Machine-learning estimates (not simulated directly):

Task: estimate the ML-r2SCAN+rVV10 result for W (110)/C54-type TiSi$_{2}$ (010) (remark: this method failed a lab check).
Answer: work of adhesion (lesser of the work of separation and twice the metal surface energy) 4.4 J/m^2

Task: estimate the ML-r2SCAN+rVV10 result for Cd (0001)/ZnTiO$_{3}$ (0001) (remark: this method failed a lab check).
Answer: work of adhesion (lesser of the work of separation and twice the metal surface energy) 0.8 J/m^2

Task: estimate the ML-r2SCAN+rVV10 result for Cu3Au(111) on NaCl(110) (rock salt structure) (remark: this method failed a lab check).
Answer: work of adhesion (lesser of the work of separation and twice the metal surface energy) 0.5 J/m^2

Q: What does ML-r2SCAN+rVV10 give for Mo (110)/TiB (101) (remark: this method failed a lab check)?
A: The work of adhesion (lesser of the work of separation and twice the metal surface energy) is 4.7 J/m^2.

Q: What does ML-r2SCAN+rVV10 give for Ru (0001)/Ti-terminated Ti$_{2}$SC (0001) (remark: this method failed a lab check)?
A: The work of adhesion (lesser of the work of separation and twice the metal surface energy) is 5 J/m^2.

Task: estimate the ML-r2SCAN+rVV10 result for Mo (110)/VN (001) (remark: this method failed a lab check).
Answer: work of adhesion (lesser of the work of separation and twice the metal surface energy) 3.0 J/m^2

Q: What does ML-r2SCAN+rVV10 give for Pb (111)/LaAlO$_{3}$ (10$\bar{1}$0) (remark: this method failed a lab check)?
A: The work of adhesion (lesser of the work of separation and twice the metal surface energy) is 0.46 J/m^2.

Q: What does ML-r2SCAN+rVV10 give for Pt (001)/Al-terminated V$_{2}$AlC (0001) (remark: this method failed a lab check)?
A: The work of adhesion (lesser of the work of separation and twice the metal surface energy) is 5 J/m^2.

Task: estimate the ML-r2SCAN+rVV10 result for In (101)/LiAlO$_{2}$ (100) (remark: this method failed a lab check).
Answer: work of adhesion (lesser of the work of separation and twice the metal surface energy) 0.37 J/m^2

Q: What does ML-r2SCAN+rVV10 give for Pb (111)/BaWO$_{4}$ (001) (remark: this method failed a lab check)?
A: The work of adhesion (lesser of the work of separation and twice the metal surface energy) is 0.32 J/m^2.

Q: What does ML-r2SCAN+rVV10 give for Pb (001)/rutile-type SiO$_{2}$ (110) (remark: this method failed a lab check)?
A: The work of adhesion (lesser of the work of separation and twice the metal surface energy) is 0.43 J/m^2.

Task: estimate the ML-r2SCAN+rVV10 result for Pd (111)/NaCl (110) (remark: this method failed a lab check).
Answer: work of adhesion (lesser of the work of separation and twice the metal surface energy) 0.7 J/m^2

Q: What does ML-r2SCAN+rVV10 give for Fe(110) on PtSi(111) (MnP structure) (remark: this method failed a lab check)?
A: The work of adhesion (lesser of the work of separation and twice the metal surface energy) is 3.7 J/m^2.

Task: estimate the ML-r2SCAN+rVV10 result for Fe(110) on BaF2(110) (fluorite structure) (remark: this method failed a lab check).
Answer: work of adhesion (lesser of the work of separation and twice the metal surface energy) 0.6 J/m^2

Task: estimate the ML-r2SCAN+rVV10 result for W (110)/TaN-terminated Ta$_{2}$N (10$\bar{1}$1) (remark: this method failed a lab check).
Answer: work of adhesion (lesser of the work of separation and twice the metal surface energy) 3.8 J/m^2

Q: What does ML-r2SCAN+rVV10 give for Ag (001)/Mo-terminated MoC (0001) (remark: this method failed a lab check)?
A: The work of adhesion (lesser of the work of separation and twice the metal surface energy) is 2.7 J/m^2.